Machine-learning estimates for possibly hypothetical materials.

monoclinic Li₆CoOF₆ [C2/m] by ML-HSE06 → electronic permittivity 2.28
monoclinic Al₂GaIBr₂ [C2] by ML-r²SCAN → electronic permittivity 5.22
cubic HfMg₄ScSbO₁₀ [Fm-3m] by ML-r²SCAN → electronic permittivity 3.55
orthorhombic Ba₆SnBi₃IrO₁₆ [Fmmm] by ML-r²SCANh → electronic permittivity 6.02
orthorhombic KBePO₄ [Pna2₁] by ML-r²SCAN → electronic permittivity 2.41
orthorhombic Rb₃Zn₂CuAs₃O₁₂ [Pmm2] by ML-HSE06 → electronic permittivity 2.68
orthorhombic Li₂LaAlCu₂S₅ [Pna2₁] by ML-HSE06, on the structure from r²SCAN → electronic permittivity in HSE06 5.61
rhombohedral Gd₇RuW₁₂O₄₈ [R3] by ML-HSE06 → electronic permittivity 2.80